Machine-learning estimates, not calculations

When antimony (0001) on niobium carbide (110) is calculated with ML-r2SCAN+rVV10 (remark: this method has passed no lab check, and failed one on pairs that react), the work of interfacial separation per unit area is 1.39 J m⁻².
We ran ML-r2SCAN+rVV10 on trigonal tantalum hemicarbide (0001)/rhombohedral La<sub>4</sub>Ti<sub>3</sub>O<sub>12</sub> (0001) (remark: this method failed a lab check: work of separation) and found that its interface separation energy is 1.78 J m⁻².
We ran ML-r2SCAN+rVV10 on Fd-3m LiGa(110) on Im-3m Fe(110) and found that its interface separation energy is 2.87 J m⁻².
We ran ML-r2SCAN+rVV10 on I4/mcm Nb5Si3(110) on Pm-3m HoHg(100) and found that its interface separation energy is 3.24 J m⁻².
We ran ML-r2SCAN+rVV10 on trirutile magnesium antimonate (001)/orthorhombic aluminum tantalate (010) and found that its interface separation energy is 3.27 J m⁻².
We ran ML-r2SCAN+rVV10 on Pnma SrNbO3(010) on P63/mmc Cd(10-10) and found that its interface separation energy is 1.14 J m⁻².
When hexagonal molybdenum phosphide (10-11)/monoclinic CuAl (10-1) is calculated with ML-r2SCAN+rVV10, the interface separation energy is 3.39 J m⁻².
We ran ML-r2SCAN+rVV10 on cubic ScPt<sub>3</sub> (100)/tetragonal lanthanum copper oxyselenide (102) (remark: this method failed a lab check: work of separation) and found that its interface separation energy is 1.86 J m⁻².
We ran ML-r2SCAN+rVV10 on monoclinic molybdenum ditelluride (001)/tetragonal niobium tetratelluride (100) and found that its interface separation energy is 0.34 J m⁻².
When hexagonal titanium (10-10)/tantalum nitride (10-11) (P-62m) is calculated with ML-r2SCAN+rVV10, the interface separation energy is 4.97 J m⁻².
When H-phase Ti<sub>2</sub>AlN (0001)/hexagonal Zr<sub>3</sub>Al<sub>3</sub>C<sub>5</sub> (0001) is calculated with ML-r2SCAN+rVV10, the interface separation energy is 3.7 J m⁻².
When hexagonal rhenium (0001)/rosiaite-type lead metaantimonate (10-11) is calculated with ML-r2SCAN+rVV10 (remark: this method failed a lab check: work of separation), the interface separation energy is 2.16 J m⁻².
We ran ML-r2SCAN+rVV10 on TiAl3-type NbGa<sub>3</sub> (101)/orthorhombic Y<sub>4</sub>C<sub>5</sub> (100) and found that its interface separation energy is 1.76 J m⁻².
We ran ML-r2SCAN+rVV10 on Pnma Mg2SiO4(101) on C2/c YNbO4(010) and found that its interface separation energy is 0.99 J m⁻².
When cubic cobalt monosilicide (110)/hexagonal vanadium phosphide (10-10) is calculated with ML-r2SCAN+rVV10, the interface separation energy is 2.69 J m⁻².
When trigonal zirconium ditelluride (0001)/rhombohedral nickel(II) sulfide (02-21) is calculated with ML-r2SCAN+rVV10, the interface separation energy is 0.46 J m⁻².